Throughout this document, values are a machine-learned model's estimates of what the named functional would produce, not calculations or measurements. Some random noise has been added.

In this work, the binding energy (positive if they attract) (between neutral defects) for W incorporated on the Si sublattice complexed with vanadium incorporated on the Ge sublattice in zinc blende Si0.5Ge0.5 (F-43m, atomically ordered alloy) at the estimated HSE06 hybrid DFT level is 2.1 eV.
System: the Ag (001)/WSi2 (001) junction incorporating Cl at a dose of 6.5e14 cm^-2 (remark: not checked against measurements); functional: estimated r2SCAN meta-GGA; interfacial work of separation (both surfaces relaxed, impurity retained by the one that binds it more strongly): 0.5 J m⁻².
The estimated r2SCAN+rVV10 number for the relaxed adhesion energy (work per area to split the interface, minimized over which surface keeps the impurity) of the Ru (0001)-on-tungsten carbide-structured TaN (10-10) interface carrying H impurities at 3.6e14 cm⁻² (remark: this method has passed no lab check, and failed one on pairs that react) is about 2.64 J m⁻².
Applied to the complex formed by interstitial cobalt and interstitial gold in zinc-blende silicon carbide, estimated HSE06 hybrid DFT gives the pair binding energy for neutral pair from neutral constituents (energy cost of separating the pair) as 2.23 eV.
For an interstitial Mn atom at the boundary between Si (001) and a film of NbNi3 (remark: an idealized interface), the estimated r2SCAN meta-GGA segregation energy (energy change on moving the dopant from inside the semiconductor to its most stable interface site) is about -1.3 eV.
Property: segregation energy (final minus initial energy as the dopant leaves the semiconductor interior for the best interface site); system: Mg on a host lattice site at the plane of contact between Os and Ge (111) (remark: an idealized interface); estimated r2SCAN meta-GGA value: -2.1 eV.
When one C atom in an interstitial position at the junction of ReSi and SiGe (001) (remark: an idealized interface) is treated with estimated r2SCAN meta-GGA, the minimum segregation energy (interface minus semiconductor interior, at the most favourable site) is -2.3 eV.
Turning to interstitial Ti at the Cr3Si/SiGe (110) interface (remark: an idealized interface), the estimated r2SCAN meta-GGA best-site segregation energy (interface minus semiconductor interior) amounts to about -3.0 eV.
Within estimated r2SCAN meta-GGA, the best-site segregation energy for a single Mn interstitial at the buried interface of V2H-covered Si (001) (remark: an idealized interface) comes to -3.2 eV.
